# Estimates from a network trained on simulations for real and hypothetical materials (not calculations)

- tetragonal Au₆MnZn in P4/mbm, no. 127: ML-DFT-r2SCAN imaginary part of the interband dielectric function at 3 eV 9.3
- tetragonal Ca₂La₃O₈Y in P4/mmm, no. 123, at T = 300 K: ML-r²SCAN+U median group speed of heat-conducting phonon modes 2.93 km/s
- rhombohedral Co₂CuMg₄ in R3̄m, no. 166: ML-DFT-r2SCAN imaginary part of the interband dielectric function at 2 eV 19.9
- monoclinic F₈FeGd₂ in C2/m, no. 12: ML-r²SCAN shifted to the HSE06 gap optical absorption coefficient for vertical transitions at a wavelength of 589 nm 0.0 per μm
- trigonal NaO₃RbSe in P3̄m1, no. 164: ML-r²SCAN shifted to the HSE06 gap optical absorption coefficient for vertical transitions at a wavelength of 589 nm 0.0 per μm
- orthorhombic Al₃Ir₃Pt₆Sr₂ in Cmce, no. 64: ML-DFT-r2SCAN minimum unscreened plasma energy over polarizations 2.38 eV
- tetragonal AgEu₂NRh in I4̄, no. 82: ML-r²SCAN+rVV10 average elastic wave velocity v_m 2.16 km/s
- YTa2PtS in P4/mmm: ML-DFT-r2SCAN modulus of hydrostatic compression 150 GPa
- tetragonal Bi₃LaO₆ in I4/mmm, no. 139: ML-r²SCAN+rVV10 hole eff. mass (c direction) 3.6 m_0
- Fe4As4SO3 in P2: ML-DFT-r2SCAN elastic stiffness constant C33 90 GPa
- Ti3Rh4Zn in Pmmn: ML-DFT-r2SCAN elastic stiffness constant C12 159 GPa
- orthorhombic Ge₂La₃Ni₂₄PdTi₆ in Pmmm, no. 47: ML-DFT-r2SCAN universal anisotropic index 0.225